Estimates for ideal, clean interfaces

Compound & Method & Remark & Work of separation [J/m²] \\
\hline
hexagonal YGa$_2$ (0001) deposited on monoclinic HfS$_3$ (001) & ML-r²SCAN+rVV10 & this method failed a lab check: work of separation & 2.75 \\
tetragonal BaO$_2$ (001) deposited on tetragonal BaHfN$_2$ (001) & ML-r²SCAN+rVV10 & - & 0.75 \\
orthorhombic PtO$_2$ (100) deposited on cubic ScPtSb (110) & ML-r²SCAN+rVV10 & - & 3.59 \\
K (110) on CaMoO$_4$ (112) & ML-r²SCAN+rVV10 & this method failed a lab check: a work of adhesion's change between two substrates & 0.68 \\
trigonal Ti$_6$O (0001) deposited on hexagonal LaSeF (0001) & ML-r²SCAN+rVV10 & this method failed a lab check: work of separation & 1.47 \\
hexagonal BaAg$_5$ (10-10) deposited on cubic ScSb (100) & ML-r²SCAN+rVV10 & - & 1.12 \\
CsCl-type ErMg (111) deposited on monoclinic TaAs$_2$ (10-1) & ML-r²SCAN+rVV10 & - & 2.87 \\
orthorhombic LaYO$_3$ (100) deposited on tetragonal RuIn$_3$ (101) & ML-r²SCAN+rVV10 & - & 1.06 \\
Pnma Ru2Si(001) on Fm-3m HoS(100) & ML-r²SCAN+rVV10 & - & 2.37 \\
SiC (110) [F-43m] deposited on trigonal BaZnO$_2$ (10-10) & ML-r²SCAN+rVV10 & - & 2.72 \\
hexagonal Nb$_5$N$_6$ (0001) deposited on orthorhombic CoB (001) & ML-r²SCAN+rVV10 & - & 2.82 \\
Pm-3m HoTl(111) on P-3m1 CaCd2Sb2(10-11) & ML-r²SCAN+rVV10 & this method failed a lab check: work of separation & 1.44 \\